Values estimated by a neural network for real and hypothetical materials:

ML-r²SCAN run on Ni₂Au₄GaFe (space group R-3m) finished: width of the photon-energy range with hyperbolic dispersion = 0.000 eV
ML-r²SCAN run on LaGa₂Al₉ (space group I4₁/amd) finished: width of the photon-energy range with hyperbolic dispersion = 0.000 eV
ML-r²SCAN run on NbMo₄ (space group C2/m) finished: width of the photon-energy range with hyperbolic dispersion = 0.000 eV
ML-r²SCAN run on Y₂CrCu₃ (space group Pmm2) finished: width of the photon-energy range with hyperbolic dispersion = 0.000 eV
ML-r²SCAN run on Ca₆Au₂Te (space group P6₃/mmc) finished: width of the photon-energy range with hyperbolic dispersion = 0.000 eV
ML-r²SCAN run on Sr₄AgPd₄Pt₇W (space group C2/m) finished: width of the photon-energy range with hyperbolic dispersion = 0.000 eV
ML-r²SCAN+rVV10 run on Y₄KTe₂Se (space group P2/m) finished: width of the photon-energy range with hyperbolic dispersion = 0.011 eV
ML-r²SCAN run on ZrIrPdPt₂ (space group P4/nmm) finished: width of the photon-energy range with hyperbolic dispersion = 0.000 eV
ML-r²SCAN run on Sc₂BeLi₅ (space group I4/mmm) finished: width of the photon-energy range with hyperbolic dispersion = 0.000 eV
ML-r²SCAN run on Ti₃CoZn₂ (space group Cmmm) finished: width of the photon-energy range with hyperbolic dispersion = 0.000 eV
ML-r²SCAN run on La3Ni4Sb4O2 (space group I4/mmm) finished: width of the photon-energy range with hyperbolic dispersion = 0.115 eV
ML-r²SCAN+rVV10 run on CuTaSe₂ (space group Pnnm) finished: width of the photon-energy range with hyperbolic dispersion = 0.000 eV